Estimated by a model fitted to DFT

formula & symmetry & system & theory & remark & result \\
\hline
beta-Si$_3$N$_4$ & - & substitutional selenium on the nitrogen site complexed with manganese at an interstitial site (Se$_{N}$–Mn$_{i}$) & ML-predicted DFT-HSE06 & shallow levels aren't counted & (+2/+1) thermodynamic transition level below the conduction band edge 3.45 eV \\
monoclinic ZrO$_2$ & P2$_1$/c, monoclinic & substitutional carbon on the zirconium site complexed with an oxygen monovacancy (CZr–VO) & ML-estimated DFT-HSE06 & - & binding energy for (C$_{Zr}$–V$_{O}$)′′ formed from C$_{Zr}$′′ + V$_{O}^{×}$ (> 0 is attractive) 1.73 eV \\